# Learned estimates of DFT results for real and hypothetical materials (not calculations)

ML-r2SCAN+U+rVV10 shifted to the HSE06 gap gives monoclinic ordered Sn<sub>0.5</sub>Ge<sub>0.5</sub>Br<sub>2</sub> in No. 12 a refractive index at 589 nm of 2.55.
ML-r2SCAN+rVV10 shifted to the HSE06 gap gives Cs2RbAcBr6 in P1 a refractive index at 589 nm of 1.69.
ML-r2SCAN+U shifted to the HSE06 gap predicts that rhombohedral NiGaRb<sub>2</sub>F<sub>6</sub> in No. 148 has a refractive index at 589 nm of 1.53.
ML-r2SCAN+rVV10 shifted to the HSE06 gap gives triclinic C<sub>4</sub>H<sub>8</sub>N<sub>2</sub>O<sub>2</sub>S in No. 2 a refractive index at 589 nm of 1.81.
ML-r2SCAN shifted to the HSE06 gap gives tetragonal Rb<sub>3</sub>SiF<sub>7</sub> in No. 127 a refractive index at 589 nm of 1.42.
ML-r2SCAN+U shifted to the HSE06 gap gives monoclinic NbFeCa<sub>2</sub>O<sub>6</sub> in No. 14 a refractive index at 589 nm of 2.23.
ML-r2SCAN shifted to the HSE06 gap+SOC gives monoclinic PuTlO<sub>3</sub>I in No. 11 a refractive index at 589 nm of 2.60.
ML-r2SCAN shifted to the HSE06 gap predicts that cubic Na<sub>3</sub>OH in No. 221 has a refractive index at 589 nm of 1.67.
ML-r2SCAN+U shifted to the HSE06 gap gives triclinic ZnCr<sub>3</sub>P<sub>4</sub>O<sub>14</sub> in No. 2 a refractive index at 589 nm of 1.73.
ML-r2SCAN+rVV10 shifted to the HSE06 gap gives Mg9Zn2HgSe12 in P-1 a refractive index at 589 nm of 2.43.
ML-r2SCAN+rVV10 shifted to the HSE06 gap gives monoclinic C<sub>14</sub>H<sub>10</sub>Al<sub>2</sub>O<sub>6</sub> in No. 14 a refractive index at 589 nm of 1.81.
ML-r2SCAN+rVV10 shifted to the HSE06 gap gives trigonal BaAu<sub>2</sub>C<sub>2</sub>O<sub>6</sub> in No. 147 a refractive index at 589 nm of 1.89.
ML-r2SCAN+rVV10 shifted to the HSE06 gap predicts that orthorhombic AgRb<sub>2</sub>CsCl<sub>4</sub> in No. 63 has a refractive index at 589 nm of 1.65.
ML-r2SCAN+rVV10 shifted to the HSE06 gap gives monoclinic YPSe<sub>3</sub>S in No. 3 a refractive index at 589 nm of 2.73.
ML-r2SCAN+rVV10 shifted to the HSE06 gap predicts that Cs5RbH6 in C2/m has a refractive index at 589 nm of 1.76.
ML-r2SCAN+rVV10 shifted to the HSE06 gap gives trigonal Hg<sub>5</sub>Sn<sub>5</sub>Sr<sub>2</sub>Se<sub>12</sub> in No. 156 a refractive index at 589 nm of 4.08.
ML-r2SCAN shifted to the HSE06 gap predicts that rhombohedral NbIr<sub>3</sub>Ba<sub>4</sub>O<sub>12</sub> in No. 166 has a refractive index at 589 nm of 2.49.
ML-r2SCAN+rVV10 shifted to the HSE06 gap gives monoclinic C<sub>12</sub>H<sub>8</sub>MnLi<sub>8</sub>NiO<sub>4</sub> in No. 15 a refractive index at 589 nm of 1.87.
ML-r2SCAN shifted to the HSE06 gap predicts that Ag7SbS6 in P213 has a refractive index at 589 nm of 3.04.
ML-r2SCAN+rVV10 shifted to the HSE06 gap gives triclinic C<sub>38</sub>H<sub>8</sub>F<sub>20</sub>Mo<sub>2</sub>Se<sub>2</sub>O<sub>8</sub> in No. 2 a refractive index at 589 nm of 2.06.
ML-r2SCAN+rVV10 shifted to the HSE06 gap gives orthorhombic Fe<sub>2</sub>SBr<sub>2</sub> in No. 22 a refractive index at 589 nm of 2.35.
ML-r2SCAN shifted to the HSE06 gap+SOC gives CaSn2B2S2I8 in P21 a refractive index at 589 nm of 2.52.
ML-r2SCAN+rVV10 shifted to the HSE06 gap gives monoclinic KTl<sub>2</sub>CsBr<sub>4</sub> in No. 6 a refractive index at 589 nm of 1.97.
ML-r2SCAN shifted to the HSE06 gap predicts that monoclinic Na<sub>2</sub>GeO<sub>3</sub> in No. 15 has a refractive index at 589 nm of 1.65.